Formula; Symmetry; Functional; Result
K3MgV2F9; P-3m1, #164; ML-r2SCAN+U; hole effective mass 27.5 m_e
C4H11NO2; P21/c; ML-r2SCAN+rVV10; hole effective mass 8.9 m_e
Cs3AgZn2Cl8; Pccm, #49; ML-r2SCAN+rVV10; hole effective mass 5.3 m_e
LaRhGeO5; Pbam; ML-r2SCAN; hole effective mass 3.21 m_e
Sr2Cu2PtO6; R-3m; ML-r2SCAN; hole effective mass 2.95 m_e
As2TeS2; C2, #5; ML-HSE06 with spin-orbit coupling where it matters, averaged at 300 K, over all directions; ⟨m_h*⟩ (HSE06) 0.68 m_e
Na3Fe5(VO4)6; R-3m, #166; ML-r2SCAN+U; hole effective mass 3.8 m_e
Li5AgAs2; I-42d, #122; ML-r2SCAN+rVV10; hole effective mass 0.43 m_e
BaZn2Se3; Pmn2_1, #31; ML-r2SCAN+rVV10; hole effective mass 0.84 m_e
K3Ca2SrAs2P; Amm2; ML-r2SCAN+rVV10; hole effective mass 1.16 m_e
Li3Mg20Ga7Te32; P-1; ML-r2SCAN+rVV10; hole effective mass 1.58 m_e
RbScMo2O8; Pbcn, #60; ML-r2SCAN; hole effective mass 5.5 m_e
Cs3Mo2O8; P1, #1; ML-r2SCAN+U; hole effective mass 24.4 m_e
(PH3OH)2NiF6·2H2O; P2_1/c, #14; ML-r2SCAN+U+rVV10; hole effective mass 10.5 m_e
CdZnP4; P41; ML-r2SCAN+rVV10; hole effective mass 0.75 m_e
C8Cs6O4S2W; P-1, #2; ML-r2SCAN+rVV10; hole effective mass 12.7 m_e